ZnMg2S3 [Fdd2, orthorhombic]
functional: ML-r²SCAN
hole polaron binding: 96 meV

Sr4Ce2IrPtO12 [Pnma]
functional: ML-r²SCAN
hole polaron binding: 134 meV

GaSr2KTe6 [I-42d, tetragonal]
functional: ML-r²SCAN+rVV10 and r²SCAN
hole polaron binding: 23.0 meV

SrTiB2O6 [R-3, rhombohedral]
functional: ML-r²SCAN
hole polaron binding: 342 meV

Nd2O2Te [I4/mmm, tetragonal]
functional: ML-r²SCAN
hole polaron binding: 74 meV

NiSiSe3 [C2/m, monoclinic]
functional: ML-r²SCAN+rVV10 and r²SCAN
hole polaron binding: 10.0 meV

Li3YTe3 [Cmc2_1, orthorhombic]
functional: ML-r²SCAN+rVV10 and r²SCAN
hole polaron binding: 39 meV

SnAg2TeO6 [R3, rhombohedral]
functional: ML-r²SCAN
hole polaron binding: 192 meV

InLaBeS4 [Imma, orthorhombic]
functional: ML-r²SCAN
hole polaron binding: 71 meV

WBiO4F [C2/m, monoclinic]
functional: ML-r²SCAN
hole polaron binding: 241 meV

MnNaAsSCl5 [P2_1/c, monoclinic]
functional: ML-r²SCAN+rVV10 and r²SCAN
hole polaron binding: 161 meV

PtPdSr2O6 [Fm-3m, cubic]
functional: ML-r²SCAN
hole polaron binding: 34 meV

ZnCl2 [I-42d, tetragonal]
functional: ML-r²SCAN+rVV10 and r²SCAN
hole polaron binding: 125 meV

NaP4N7 [C2/c, monoclinic]
functional: ML-r²SCAN
hole polaron binding: 276 meV

ordered MgS0.2Se0.8 [P3m1, trigonal]
functional: ML-r²SCAN+rVV10 and r²SCAN
hole polaron binding: 94 meV

Cs3P [I4_1md, tetragonal]
functional: ML-r²SCAN+rVV10 and r²SCAN
hole polaron binding: 50 meV